A machine-learned model estimated all of the following values to approximate the stated functional; they are not calculations or measurements. Some random noise has been added.

For Nb on Ge's site next to Re on Ge's site in diamond-cubic Ge (Fd-3m), the binding energy E_b (neutral pair from neutral constituents, energy released on pairing) expected from ML-HSE06 is 2.0 eV.
The ML-HSE06 number for the E$_{b}$ (neutral pair from neutral constituents, energy cost of separating the pair) of Cl on Ge's site next to interstitial Zn in diamond-cubic Ge (Fd-3m) is 2.68 eV.
The binding energy of the complex (neutral defects, positive if bound) obtained with ML-HSE06 for the (In(Ge) + Pd(Ge)) complex in α-germanium is 0.8 eV.
Within ML-HSE06, the binding energy (positive if they attract) (between neutral defects) for selenium substituting for silicon neighboring carbon substituting for germanium in zinc-blende SiGe (an ordered alloy) comes to 0.6 eV.
In this work, the attachment energy (one extra neutral interstitial joining a neutral cluster, positive if bound) for a dopant-vacancy complex of composition Bi2V in diamond-cubic Ge (Fd-3m) with an extra H atom between lattice sites attached at the ML-HSE06 level is 1.9 eV.
Within ML-HSE06, the E$_{bind}$ for neutral defects (> 0 is attractive) for Mn on Ge's site next to Ta on Si's site in zinc-blende SiGe (F-43m, an ordered alloy) comes to about 2.5 eV.
The ML-HSE06 result for the stepwise interstitial binding energy of Ni at an interstitial site bound to a monovacancy with two Zn substituted in its first shell in silicon (remark: all defects neutral) is 2.1 eV.
When H on Ge's site next to Y on Ge's site in zinc-blende SiGe (F-43m, an ordered alloy) is treated with ML-HSE06, the binding energy (positive if they attract) (between neutral defects) is about 3.03 eV.
Question: For Nb replacing Ge complexed with Bi replacing Si in zinc-blende Si₀.₅Ge₀.₅ (F4̄3m, ordered alloy phase), what is the binding energy (positive if they attract) (between neutral defects) in ML-HSE06? Answer: 1.62 eV.
Evaluating the cluster binding energy (isolated neutral vacancy and dopants minus the neutral cluster) for the Zn3CV cluster in diamond cubic Si with ML-HSE06 gives about 5.8 eV.
For the Co_{Si}–Cu_{Si} pair in Si-I, the binding energy (positive if they attract) (between neutral defects) at the ML-HSE06 level of theory is 0.36 eV.
Entry for the complex formed by Si on a lattice site and Zn on a lattice site in α-germanium: ML-HSE06 binding energy (positive if they attract) (between neutral defects) = 0.49 eV.
The ML-HSE06 number for the binding energy (positive if they attract) (between neutral defects) of the Fᵢ-Nb_{Ge} associate in zinc blende Si₀.₅Ge₀.₅ (ordered alloy) is about 2.18 eV.
The table lists the ML-HSE06 capture energy (drop in energy on adding one neutral interstitial to the neutral cluster) for the Ti interstitial attached to a monovacancy with four Te substituted in its first shell in elemental silicon-I as 0.5 eV.
Evaluating the interstitial-to-cluster binding energy for the Zn_i defect bound to the C3V complex in diamond-cubic Ge (Fd-3m) (remark: all defects neutral) with ML-HSE06 gives 4.85 eV.
For an interstitial Na atom trapped by a vacant site bordered by four Ga in substitutional positions in silicon (Si), we find the ML-HSE06 interstitial trapping energy (energy before capture minus energy after, neutral charge states throughout) to be 2.2 eV.
